Estimates, from a fitted model

# ML-estimated band gap [eV]; ML-estimated Young's modulus [GPa]; ML-estimated formation enthalpy [eV atom⁻¹]
Al<sub>2</sub>As<sub>5</sub>Ga<sub>3</sub>K<sub>3</sub>Sb = 1.3 50 -0.55
Ag<sub>2</sub>O<sub>2</sub>Zn = 1.8 59 -0.75
TbAgTe2 = 1.1 56 -1.04
F<sub>6</sub>FeLi<sub>3</sub> (space group C2/c, #15) = 4.0 81 -2.95
ClS<sub>8</sub>Sb<sub>3</sub>Sr<sub>4</sub> = 2.0 49.3 -1.44
NaPSe<sub>2</sub> = 2.1 28.5 -0.60
BaBiTe<sub>2.79</sub>Se<sub>0.21</sub> = 0.35 45.2 -0.90
TlLuSe<sub>1.92</sub>Te<sub>0.08</sub> = 1.4 61 -1.43